A fitted model's guesses:

[ML-r2SCAN] indium sulfide in P6_3/m, (11-20) slab: surface energy σ = 0.30 J m-2
[ML-r2SCAN] Li1 N4 Nb2 Ta1 in Pnn2, (100) slab: surface energy σ = 2.47 J m-2
[ML-r²SCAN+rVV10] Rh1 Zr2 in P6_3/mmc, (10-10) slab: surface energy σ = 2.00 J m-2
[ML-PBEsol] La2 Mg1 Si2 Te2 in R-3m, (10-14) slab: surface energy σ = 0.55 J m-2
[ML-LDA] Al3 In6 N3 V5 Zr10 in P6/mmm, (30-32) slab: surface energy σ = 1.98 J m-2
[ML-r²SCAN+rVV10] Ba2 O8 Te3 in C2/c, (31-1) slab: surface energy σ = 0.41 J m-2
[ML-r²SCAN+rVV10] Li7CaSn in P3m1, (20-23) surface: surface energy σ = 0.61 J m-2
[ML-r²SCAN+rVV10] Ga1 Rb1 Se2 in I-42d, (312) slab: surface energy σ = 0.47 J m-2
[ML-r²SCAN+rVV10] Cd1 Sb2 Si1 in I-42d, (101) slab: surface energy σ = 0.66 J m-2
[ML-r2SCAN] C1 O1 Sc2 in P6_3/mmc, (10-12) slab: surface energy σ = 1.81 J m-2
[ML-r²SCAN+rVV10] Rb2 Te3 Th1 in Pnma, (201) slab: surface energy σ = 0.37 J m-2
[ML-r2SCAN] ZnRh2SiS6 in P42/nmc, (101) surface: surface energy σ = 0.73 J m-2
[ML-r2SCAN] RuPd7 in I4/mmm, (001) surface: surface energy σ = 1.70 J m-2
[ML-r2SCAN] CaCu2O3 in C2/c, (110) surface: surface energy σ = 1.08 J m-2
[ML-r2SCAN] SbIr2O6 in P321, (10-11) surface: surface energy σ = 1.39 J m-2
[ML-r2SCAN] Au1 Br1 Ca2 O2 in R-3m, (0001) slab: surface energy σ = 0.58 J m-2